At the ML-r2SCAN+rVV10 level, amorphous magnesium tungsten oxide (W/(Mg+W) = 0.27) (remark: a learned potential made the glass) shows a Young's modulus of elasticity of 92 GPa.